Surrogate-model predictions

## baddeleyite-type HfO2, In substituting for Hf paired with a Mn interstitial
ML-predicted HSE06 results
neutral binding energy: 3.38 eV

## 4H-SiC, Si vacancy paired with interstitial Cu
estimated HSE06 results
remark: shallow levels aren't counted
energy of the -1/-2 transition above the valence band top: 2.15 eV